{"compound": "Sn2BaO3", "space_group": "C2/c", "system": "Ba-site Eu (EuBa), optimal growth conditions for forming the defect", "method": "ML-r2SCAN with HSE06 band edges", "remark": "further charges may be stable", "formation energy (E_F = E_g/2) [eV]": 0.20}